formula, symmetry, method, total DOS at the Fermi energy [per eV per atom]
Ge6As5S, C2/m, ML-r²SCAN+rVV10, 0.27
Re₄₉Co₃Fe₇Ga₁₆, P6₃/mmc, ML-DFT-r2SCAN, 0.57
ScZrY2Bi2, I4mm, ML-DFT-r2SCAN, 0.8
Nb5Fe4Ni, R-3, ML-DFT-PBEsol, 1.0
V4Pd4Rh5, I4/m, ML-DFT-r2SCAN, 0.8
ReOF₃, P4₂/mnm, ML-r²SCAN+rVV10, 0.24
AlPd₄La₂Ge₃, P4̄m2, ML-DFT-r2SCAN, 0.57
Sc4Hf4SiC6, P2/m, ML-DFT-PBEsol, 0.26